Rough figures, taken from calculations and perturbed at random

Calculations on a substitutional Si impurity at the In site neighboring a substitutional Zn impurity at the Ga site in CuAu-I ordered In₀.₅Ga₀.₅As (P-4m2, #115) (ordered alloy) with approximate HSE06 yield a binding energy of the complex (EF at the CBM, > 0 is attractive) of 0.25 eV. Calculations on a substitutional Na impurity at the Sr site neighboring a vacancy on the Sr sublattice in antiferrodistortive STO with approximate HSE06 (remark: sensitive to the host's soft mode; the perfect host can distort, which the reference lacks; the host may rearrange around Na_Sr–v_Sr(0); the host may rearrange around v_Sr(0)) yield a binding energy of the complex (Na_Sr (q = -1) + V_Sr (q = 0) + h⁺ → (Na_Sr-V_Sr) (q = 0), > 0 is attractive) of 0.79 eV. With approximate HSE06, we obtain for As on a lattice site neighboring a Ni interstitial defect in Si (silicon) (remark: As_Si–Ni_i(0) is lower with its parts further apart) a binding energy of the complex (neutral pair from neutral constituents, > 0 is attractive) of 0.08 eV. Calculations on a substitutional Al impurity at the Ga site neighboring a substitutional Mg impurity at the Zn site in InGaZnO₄ (IGZO) (P2/m, #10) (ordered alloy) with approximate HSE06 yield a binding energy of the complex (Al_Ga (q = 0) + Mg_Zn (q = 0) → (Al_Ga-Mg_Zn) (q = 0), > 0 is attractive) of 0.17 eV. With approximate HSE06, we obtain for a substitutional Hf impurity at the Al site neighboring a substitutional N impurity at the O site in θ-aluminum oxide a binding energy of the complex (Hf_Al (q = +1) + N_O (q = +1) → (Hf_Al-N_O) (q = +2), > 0 is attractive) of -0.63 eV. Calculations on a substitutional C impurity at the O site neighboring a substitutional Ca impurity at the Hf site in monoclinic hafnia (P2₁/c, #14) with approximate HSE06 yield a binding energy of the complex (C_O (q = +2) + Ca_Hf (q = -2) → (C_O-Ca_Hf) (q = 0), > 0 is attractive) of 1.75 eV. Calculations on a substitutional F impurity at the N site neighboring a substitutional F impurity at the N site in GaN (gallium nitride) with approximate HSE06 yield a binding energy of the complex (F_N (q = 0) + F_N (q = 0) → (F_N-F_N) (q = 0), > 0 is attractive) of 1.24 eV. With approximate HSE06, we obtain for Be on Si's site next to P on C's site in 4H-SiC (P63mc) a binding energy of the complex (Be_Si (q = -1) + P_C (q = +1) → (Be_Si-P_C) (q = 0), > 0 is attractive) of 0.83 eV. Calculations on a substitutional Ga impurity at the Zr site neighboring a substitutional Ti impurity at the Zr site in monoclinic zirconium dioxide (P2₁/c, #14) with approximate HSE06 yield a binding energy of the complex (Ga_Zr (q = -1) + Ti_Zr (q = -1) → (Ga_Zr-Ti_Zr) (q = -2), > 0 is attractive) of -0.2 eV. Calculations on a vacancy of La next to interstitial H in hexagonal La2O3 (P-3m1) with approximate HSE06 yield a binding energy of the complex (EF at midgap, > 0 is attractive) of 1.42 eV. With approximate HSE06, we obtain for a vacancy of Ga next to a vacancy of Sb in zinc-blende GaSb (F-43m) (remark: v_Sb can rearrange into a lower defect) a binding energy of the complex (EF at the VBM, > 0 is attractive) of 1.72 eV. With approximate HSE06, we obtain for Al on Ti's site next to Nb on Ti's site in rutile TiO2 (P42/mnm) (remark: sensitive to the host's soft mode) a binding energy of the complex (Al_Ti (q = +1) + Nb_Ti (q = +1) → (Al_Ti-Nb_Ti) (q = +2), > 0 is attractive) of -0.1 eV.